# Output of a DFT surrogate for known or invented materials

| compound | theory | remark | result |
|---|---|---|---|
| melt-quenched amorphous (SnO2)0.813(P2O5)0.099(TiO2)0.088 | ML-r2SCAN with HSE06's shift | a learned potential made the glass; this method failed a lab check | estimated Tauc gap 3.05 eV |
| Li2Te(111)/CsS(011) interface | ML-r2SCAN+rVV10 with HSE06 band edges | - | valence band lineup (Li2Te measured from CsS) 0.02 eV |
| largely disordered Be3Sb on amorphous ZrO2 with 4.5 O/nm² between them | ML-r²SCAN | a learned potential made the glass; this method failed a lab check | EWF 3.61 eV |
| CrSi/Si(110) interface | ML-r²SCAN | - | interfacial energy 1.58 J m-2 |